Estimates for ideal, clean interfaces

ML-r2SCAN+rVV10 predicts that Pt(001) on MoO3(100) (molybdite structure) (remark: this method failed a lab check: a work of adhesion's change between two substrates) has a separation work of 0.81 J/m2. ML-r2SCAN+rVV10 predicts that Ni$_{3}$C(01$\bar{1}$2) (R$\bar{3}$c) deposited on CaSb$_{2}$O$_{6}$(11$\bar{2}$0) (P$\bar{3}$1m) (remark: this method failed a lab check: work of separation) has an ideal work of separation (W$_{sep}$) of 2.31 J/m2. ML-r2SCAN+rVV10 gives Zr$_{3}$Al$_{3}$C$_{5}$(0001) (P6$_{3}$/mmc) deposited on YB$_{2}$(11$\bar{2}$0) (P6/mmm) an ideal work of separation (W$_{sep}$) of 2.75 J/m2. ML-r2SCAN+rVV10 predicts that CuZn(110) on top of AlF$_{3}$(01$\bar{1}$2) (remark: this method failed a lab check: a work of adhesion's change between two substrates) has a separation work of 0.28 J/m2. ML-r2SCAN+rVV10 predicts that In(101) on Y-ended YB2(0001) (aluminium diboride structure) (remark: this method has passed no lab check, and failed one on pairs that react) has a separation work of 2.13 J/m2. ML-r2SCAN+rVV10 predicts that Pt$_{2}$Ge$_{3}$(100) (Pnma) deposited on Li$_{2}$Te(110) (Fm$\bar{3}$m) (remark: this method failed a lab check: work of separation) has an ideal work of separation (W$_{sep}$) of 0.97 J/m2. ML-r2SCAN+rVV10 gives Os(10$\bar{1}$1) (P6$_{3}$/mmc) deposited on Ru(0001) (P6$_{3}$/mmc) an ideal work of separation (W$_{sep}$) of 6.25 J/m2. ML-r2SCAN+rVV10 gives Fm-3m ScB12(110) on Imm2 Cu2GeTe3(010) an ideal work of separation (W$_{sep}$) of 1.76 J/m2. ML-r2SCAN+rVV10 gives Zn$_{3}$Mo$_{2}$O$_{9}$(001) (P2$_{1}$/m) deposited on Ho$_{2}$O$_{3}$(100) (Ia$\bar{3}$) an ideal work of separation (W$_{sep}$) of 1.4 J/m2. ML-r2SCAN+rVV10 predicts that P-3m1 PtSe2(0001) on F-43m CuCl(111)A (remark: this method failed a lab check: work of separation) has an ideal work of separation (W$_{sep}$) of 0.28 J/m2. ML-r2SCAN+rVV10 gives AgGaSe$_{2}$(101) (I$\bar{4}$2d) deposited on InP(110) (F$\bar{4}$3m) an ideal work of separation (W$_{sep}$) of 0.65 J/m2. ML-r2SCAN+rVV10 predicts that Fddd TiSi2(010) on I41/amd BaCu2O2(001) (remark: this method failed a lab check: work of separation) has an ideal work of separation (W$_{sep}$) of 2.28 J/m2. ML-r2SCAN+rVV10 gives Cr(110) on top of MgTiO$_{3}$(0001) (remark: this method failed a lab check: a work of adhesion's change between two substrates) a separation work of 1.01 J/m2. ML-r2SCAN+rVV10 predicts that Pnma Nb2C(011) on Pbcn CaNb2O6(100) (remark: this method failed a lab check: work of separation) has an ideal work of separation (W$_{sep}$) of 1.37 J/m2. ML-r2SCAN+rVV10 predicts that Pm-3m FeNi3(110) on R-3m KHoS2(10-14) (remark: this method failed a lab check: work of separation) has an ideal work of separation (W$_{sep}$) of 1.62 J/m2. ML-r2SCAN+rVV10 gives InP(110) (F$\bar{4}$3m) deposited on ZnRh$_{2}$O$_{4}$(110) (Fd$\bar{3}$m) an ideal work of separation (W$_{sep}$) of 2.49 J/m2. ML-r2SCAN+rVV10 gives Dy(0001) (P6$_{3}$/mmc) deposited on HfIr$_{3}$(111) (Pm$\bar{3}$m) an ideal work of separation (W$_{sep}$) of 4.2 J/m2. ML-r2SCAN+rVV10 predicts that PdHg(111) (P4/mmm) deposited on SrBi$_{2}$O$_{4}$(100) (C2/m) (remark: this method failed a lab check: work of separation) has an ideal work of separation (W$_{sep}$) of 0.69 J/m2. ML-r2SCAN+rVV10 predicts that TmTl(100) (Pm$\bar{3}$m) deposited on BiVO$_{4}$(010) (C2/c) (remark: this method failed a lab check: work of separation) has an ideal work of separation (W$_{sep}$) of 3.49 J/m2. ML-r2SCAN+rVV10 gives Pm-3m Pd3Sn(110) on Pnma SrHfO3(001) (remark: this method failed a lab check: work of separation) an ideal work of separation (W$_{sep}$) of 1.47 J/m2. ML-r2SCAN+rVV10 gives F-43m InP(100) on Pnma LaYO3(100) an ideal work of separation (W$_{sep}$) of 1.02 J/m2. ML-r2SCAN+rVV10 predicts that Nb$_{3}$Sn(100) (Pm$\bar{3}$n) deposited on CdZnTe$_{2}$(100) (P$\bar{4}$m2) [zincblende (110)] (remark: this method failed a lab check: work of separation) has an ideal work of separation (W$_{sep}$) of 1.68 J/m2. ML-r2SCAN+rVV10 gives Hf$_{5}$Ge$_{3}$(10$\bar{1}$0) (P6$_{3}$/mcm) deposited on ThTe(110) (Pm$\bar{3}$m) an ideal work of separation (W$_{sep}$) of 2.65 J/m2. ML-r2SCAN+rVV10 predicts that Pt$_{2}$Si(101) (I4/mmm) deposited on Ti$_{5}$Al$_{2}$C$_{3}$(0001) (R$\bar{3}$m) has an ideal work of separation (W$_{sep}$) of 4.39 J/m2.